Estimated by a model fitted to DFT

According to estimated HSE06, arsenic substituting for carbon paired with an Au_Si substitution in 3C-SiC (space group F-43m) has a fixed-charge binding energy (q = +1) of 0.66 eV.
At the ML-estimated HSE06 level, Nb on Al's site next to interstitial N in w-AlN shows a binding energy (positive if they attract) (Nb_Al(+2) + N_i(0) → Nb_Al–N_i(+2)) of 0.8 eV.
According to ML-HSE06, Ti at a site normally held by Zn adjacent to a single W atom replacing Zn in InGaZnO4 (space group P2/m) (an ordered alloy) has a pair binding energy (Ti_Zn(+2) + W_Zn(+2) → Ti_Zn–W_Zn(+4)) of -1.04 eV.
At the ML-estimated HSE06 level, a nearest-neighbor pair of a C_i interstitial and B on the In site in CuAu-I ordered InGaAs2 (space group P-4m2) (an ordered alloy) shows a pair binding energy (B_In(0) + C_i(+2) → B_In–C_i(+2)) of 1.01 eV.
According to surrogate HSE06, the Hf_Mo-V_S pair in 2H-MoS2 (space group P63/mmc) has a binding energy (Fermi level at mid-gap) of 0.32 eV.
At the surrogate HSE06 level, Pt substituting for C directly beside substitutional Te on the C site in cubic diamond (C) shows a neutral binding energy of 4.95 eV.
According to ML-estimated HSE06, tellurium substituting for nitrogen paired with a copper atom at an interstitial site in wurtzite GaN (space group P63mc) has a binding energy (positive if they attract) (Te_N(+1) + Cu_i(+1) → Te_N–Cu_i(+2)) of -0.13 eV.
At the ML-HSE06 level, the 1NN complex of substitutional I on the N site with substitutional Y on the Si site in Si2N2O (space group Cmc21) shows a binding energy (positive if they attract) (I_N(+2) + Y_Si(-1) → I_N–Y_Si(+1)) of 2.4 eV.